# A fitted model's guesses for real and hypothetical materials

compound	functional	remark	static dielectric constant ε_0
a-Al0.62Sr0.38O0.78N0.35	ML-DFT (r2SCAN)	a learned potential made the glass	11.4
a-Hf0.79Si0.21O1.22N0.52	ML-DFT (r2SCAN)	a learned potential made the glass	18.4
amorphous Hf29Se71	ML-DFT (r2SCAN)	a learned potential made the glass	16.9
a-As41Se32Ge27	ML-DFT (r2SCAN)	a learned potential made the glass	14.1